These calculated values have been blurred a little, so none is exact

At the approximate HSE06 level, F on O's site next to a vacancy of O in HfO2 in Pca21 shows a transition level ε(-1/0) measured from the VBM of 5.29 eV.